Machine-learning estimates, not calculations

Formula & Method & Remark & Work of separation [J/m2] \\
\hline
AlN(11$\bar{2}$0)/FeP$_{2}$(001) & estimated r²SCAN+rVV10 & - & 2.46 \\
ZrNi$_{3}$(10$\bar{1}$0)/TaNi$_{3}$(010) & estimated r²SCAN+rVV10 & - & 4.55 \\
Pm-3m Ni3Si(110) on I-43d Cu15Si4(110) & estimated r²SCAN+rVV10 & - & 4.35 \\
R-3m RbLuSe2(0001) on P-3m1 SrZn2P2(0001) & estimated r²SCAN+rVV10 & - & 0.33 \\
K(110)/CoSi$_{2}$(110) (fluorite type) & estimated r²SCAN+rVV10 & this method has passed no lab check, and failed one on pairs that react & 1.28 \\
TiSi$_{2}$(021) (Cmcm)/LiGa(111) & estimated r²SCAN+rVV10 & - & 1.48 \\
P6/mmm ZrB2(10-11) on P6322 Ni3N(10-11) & estimated r²SCAN+rVV10 & - & 4.19 \\
ScPt$_{3}$(100)/CrB(111) & estimated r²SCAN+rVV10 & - & 4.12 \\
Co$_{2}$MnAl(110)/Ir$_{2}$P(110) & estimated r²SCAN+rVV10 & - & 4.6 \\
Fm-3m Co2MnSi(110) on Fm-3m HfN(100) & estimated r²SCAN+rVV10 & - & 2.82 \\
P4/mmm MnIr(110) on Cc Cu2GeSe3(010) & estimated r²SCAN+rVV10 & this method failed a lab check: work of separation & 2.51 \\
P-6m2 MoP(0001) on Pm-3m Rb3AuO(100) & estimated r²SCAN+rVV10 & this method failed a lab check: work of separation & 0.95 \\
NiSb$_{2}$(110)/orthorhombic perovskite BaTiO$_{3}$(100) & estimated r²SCAN+rVV10 & this method failed a lab check: work of separation & 0.92 \\
P4/nmm InBi(001) on P4/mbm Nb3B2(110) & estimated r²SCAN+rVV10 & - & 2.48 \\
Ta(110)/ZrO$_{2}$(110) (polar orthorhombic hafnia structure) & estimated r²SCAN+rVV10 & this method failed a lab check: a work of adhesion's change between two substrates & 2.38 \\
LiI(110)/LiAlGe(110) & estimated r²SCAN+rVV10 & - & 0.68 \\
Pb(100)/RuO$_{2}$(110) & estimated r²SCAN+rVV10 & - & 1.39 \\
ThRh$_{3}$(100)/RbI(110) & estimated r²SCAN+rVV10 & this method failed a lab check: work of separation & 0.91 \\
TaN(10$\bar{1}$0) (P$\bar{6}$2m)/NiAl(110) & estimated r²SCAN+rVV10 & - & 3.21 \\
InAs(111)A/InGaN$_{2}$(010) [wurtzite (10-10)] & estimated r²SCAN+rVV10 & - & 1.32 \\
Pmc21 AlInN2(100) [wurtzite (11-20)] on Fm-3m K2SiF6(110) & estimated r²SCAN+rVV10 & - & 0.5 \\
In(110)/Li$_{2}$PdO$_{2}$(001) & estimated r²SCAN+rVV10 & this method failed a lab check: work of separation & 0.48 \\
Sb(0001) on N-ended Ti3AlN(001) (antiperovskite structure) & estimated r²SCAN+rVV10 & this method has passed no lab check, and failed one on pairs that react & 1.87 \\
Pnma YScO3(100) on Fm-3m CdF2(110) & estimated r²SCAN+rVV10 & - & 1.69 \\